# Surrogate-model predictions for known or invented materials (not simulated directly)

We ran ML-r2SCAN+rVV10 on the Cu₃Au(111)/rock salt-structured NaCl(001) interface (remark: this method failed a lab check) and found that its interfacial work of separation is 0.40 J/m².

We ran ML-r2SCAN+rVV10 on the Bi(0001)/Sn-terminated orthorhombic perovskite-structured SrSnO₃(010) interface (remark: this method failed a lab check) and found that its interfacial work of separation is 0.60 J/m².

When the Au(111)/FeB-structured TiSi(210) interface is calculated with ML-r2SCAN+rVV10 (remark: this method failed a lab check), the interfacial work of separation is 2.51 J/m².

We ran ML-r2SCAN+rVV10 on the Pt(111)/rock salt-structured KCl(001) interface (remark: this method failed a lab check) and found that its interfacial work of separation is 0.50 J/m².